Surrogate-model predictions

[ML-r2SCAN+rVV10] film of hexagonal MoP(0001) on hexagonal Tl(101̄1): work of separation = 2.45 J/m²
[ML-r2SCAN+rVV10] film of cubic LaPd₃(110) on cubic LaPb₃(100): work of separation = 2.34 J/m²
[ML-r2SCAN+rVV10] film of hexagonal NiSb(101̄1) on orthorhombic AuSn₄(001): work of separation = 1.9 J/m²
[ML-r2SCAN+rVV10] film of trigonal TiTe₂(0001) on tetragonal HgCdTe₂(112) [zincblende (110)] (remark: this method failed a lab check: work of separation): work of separation = 0.21 J/m²
[ML-r2SCAN+rVV10] film of TaN(101̄0) (P6̄2m) on trigonal Mg₃Nb₆O₁₁(0001) (remark: this method failed a lab check: work of separation): work of separation = 2.83 J/m²
[ML-r2SCAN+rVV10] film of orthorhombic PtSi(100) on tetragonal SnO₂(101) (remark: this method failed a lab check: work of separation): work of separation = 1.96 J/m²
[ML-r2SCAN+rVV10] film of trigonal Ni₂In₃(0001) on cubic Li₂Te(111) (remark: this method failed a lab check: work of separation): work of separation = 0.85 J/m²
[ML-r2SCAN+rVV10] film of hexagonal ZrB₂(101̄1) on cubic ThTe(111): work of separation = 2.35 J/m²
[ML-r2SCAN+rVV10] film of cubic Au(110) on cubic MgAu(110): work of separation = 2.38 J/m²
[ML-r2SCAN+rVV10] film of monoclinic NbTe₂(201̄) on tetragonal NbAs(001): work of separation = 2.12 J/m²
[ML-r2SCAN+rVV10] film of tetragonal Pt₂Si(112) on hexagonal Ta₂AlC(0001): work of separation = 4.72 J/m²
[ML-r2SCAN+rVV10] film of tetragonal Bi₂O₂Te(103) on tetragonal AgAlS₂(101): work of separation = 0.8 J/m²
[ML-r2SCAN+rVV10] Ta(110) on B-ended ScB2(0001) (aluminium diboride structure) (remark: this method has passed no lab check, and failed one on pairs that react): work of separation = 7.71 J/m²
[ML-r2SCAN+rVV10] film of cubic Pb(111) on cubic KCl(110) (remark: this method failed a lab check: work of separation): work of separation = 0.27 J/m²
[ML-r2SCAN+rVV10] film of hexagonal CuS(0001) on cubic NbN(100): work of separation = 1.77 J/m²
[ML-r2SCAN+rVV10] film of orthorhombic PtSi(101) on orthorhombic YSi(001): work of separation = 2.24 J/m²